A fitted model's guesses

When GaN with an a-SiO₁.₄₅Al₀.₃₆ overlayer is calculated with ML-r²SCAN with hybrid band edges (remark: a learned potential made the glass; this method failed a lab check), the conduction band offset (Si₁O₁.₄₅Al₀.₃₆ minus GaN) is 3.8 eV.